Machine-learning estimates, not calculations

formula & system & method & remark & (+1/-1) level relative to the valence band maximum [eV] \\
\hline
baddeleyite-type HfO₂ & strontium–phosphorus defect pair (SrHf–PHf) & ML-predicted HSE06 & shallow levels aren't counted & 1.26 \\